| Formula | Method | Remark | Hole Schottky barrier [eV] |
|---|---|---|---|
| Lu3Si5/O-terminated diamond(110) | ML-r2SCAN with HSE06 band edges | this method failed a lab check | 1.93 |
| ScRh3/BeTe(110) | ML-r2SCAN with HSE06 band edges | this method failed a lab check | 0.70 |
| Y3Si5 on c-BN(110) | ML-r2SCAN with HSE06 band edges | this method failed a lab check | 3.32 |
| VNi2Ga/Si(100), with In segregation | ML-r2SCAN with HSE06 band edges | this method failed a lab check | 0.65 |
| Ni2Ga3 on c-BN(001) | ML-r2SCAN with HSE06 band edges | this method failed a lab check | 2.66 |
| YC2/CdZnTe2(001) | ML-r2SCAN with HSE06 band edges | this method failed a lab check | 1.23 |
| CaAg/H-terminated diamond(100) | ML-r2SCAN with HSE06 band edges | this method failed a lab check | 1.45 |
| ScGe/GaSb(100) | ML-r2SCAN with HSE06 band edges | this method failed a lab check | 0.31 |
| ZrCr2/Si(110) | ML-r2SCAN with HSE06 band edges | this method failed a lab check | 0.75 |
| AuCu3 on Si(111), with segregated Pt | ML-r2SCAN with HSE06 band edges | this method failed a lab check | 0.48 |
| YRh5/6H-SiC(000-1) | ML-r2SCAN with HSE06 band edges | this method failed a lab check | 1.95 |
| ScCo/AlGaAs2(110) | ML-r2SCAN with HSE06 band edges | this method failed a lab check | 1.09 |
| CuS/InGaAs2(001) | ML-r2SCAN with HSE06 band edges | this method failed a lab check | 0.48 |
| CaMg2 on diamond(111) | ML-r2SCAN with HSE06 band edges | this method failed a lab check | 1.22 |
| CuS on 6H-SiC(0001) | ML-r2SCAN with HSE06 band edges | this method failed a lab check | 2.18 |
| VSn2/CdSe(0001) | ML-r2SCAN with HSE06 band edges | this method failed a lab check | 1.57 |
| CoSi2/AlGaN2(10-10) | ML-r2SCAN with HSE06 band edges | this method failed a lab check | 2.73 |
| Sc/β-Ga2O3(100) | ML-r2SCAN with HSE06 band edges | this method failed a lab check | 4.11 |
| NiBi2/In2AsP(110) | ML-r2SCAN with HSE06 band edges | this method failed a lab check | 0.70 |
| Sc2Sb/diamond(111) | ML-r2SCAN with HSE06 band edges | this method failed a lab check | 1.35 |
| V3B2 on Si(110), with segregated Zn | ML-r2SCAN with HSE06 band edges | this method failed a lab check | 0.60 |
| NiSb2 on Si(001) | ML-r2SCAN with HSE06 band edges | this method failed a lab check | 0.49 |
| HfNi2Ga/diamond(111) | ML-r2SCAN with HSE06 band edges | this method failed a lab check | 1.17 |
| PdSn on AlGaN2(0001) | ML-r2SCAN with HSE06 band edges | this method failed a lab check | 2.40 |